These notes report only estimates from a machine-learned model of what the named methods would give, not calculations or measurements. Some random noise has been added.

At the ML-predicted r²SCAN+rVV10 level, the work of separation after relaxation for the Sn(100)/HfN(001) (rock salt structure) interface after the addition of hydrogen at 8.0 atoms per nm² (remark: this method has passed no lab check, and failed one on pairs that react) is 1.5 J m⁻².
ML-predicted r²SCAN+rVV10 puts the work of separation after relaxation for the TiN(001)/Ti-terminated Ti3AlC2(0001) (312 MAX structure) junction incorporating 2.1 hydrogen atoms per square nanometre (remark: this method has passed no lab check, and failed one on pairs that react) at about 2.4 J m⁻².
The film-substrate work of separation (including relaxation, with the impurity remaining on the surface where it is more stable) that ML-predicted DFT-r2SCAN assigns to SrVO3(110) (cubic perovskite structure) coated with Al(001), with nitrogen at 3/4 monolayer coverage at the boundary (remark: not checked against measurements) is 1.73 J m⁻².
[ML-predicted DFT-r2SCAN] The work of separation (relaxed, with the impurity staying on whichever surface gives the lower energy) for Pt(001)/Pd2Si(11-21) (Fe2P structure) with chlorine at a coverage of 1 ML between film and substrate (remark: not checked against measurements) is about 1.9 J m⁻².
When the gold interstitial trapped by a monovacancy with one Se substituted in its first shell in silicon is treated with ML-predicted DFT-HSE06, the sequential binding energy (energy with which the preformed neutral cluster holds one further neutral interstitial) is 5.0 eV.
Going by ML-predicted DFT-HSE06, the pairing energy (positive if bound) for neutral defects for the (Li$_\text{i}$–Pt$_\text{i}$) defect complex in zinc-blende Si$_{0.5}$Ge$_{0.5}$ (ordered mixed crystal) should be about 0.96 eV.
The ML-predicted DFT-r2SCAN value of the impurity-modified work of separation for a film of Ni(111) on ZrSiO4(101) (zircon structure) with 10.2 atoms of oxygen per square nanometre at the interface (remark: not checked against measurements) is about 0.47 J m⁻².
Density functional theory with ML-predicted DFT-r2SCAN puts the solute segregation energy (energy with the dopant at its preferred interface site less that with it in the semiconductor) for the vanadium interstitial at the interface of SiGe(110) with an overlayer of Al (remark: an idealized interface) at about -3.0 eV.
[ML-predicted DFT-HSE06] The association energy for neutral defects (isolated defects minus complex) for the Oᵢ–Mnᵢ pair in diamond-cubic germanium (Fd3̄m, No. 227) is 0.86 eV.
Note on interstitial scandium in the interfacial region of EuSi2/SiGe(001) (remark: an idealized interface): segregation energy per atom (most stable interface position minus a position inside the semiconductor) with ML-predicted DFT-r2SCAN is about -2.6 eV.
